Rough figures, taken from calculations and perturbed at random

- monoclinic HfO2, Mg_Hf substitution paired with a S_O substitution: approximate HSE06 neutral complex dissociation energy 2.9 eV
- 4H-SiC, P_Si-Sc_Si complex: approximate HSE06 neutral binding energy 3.66 eV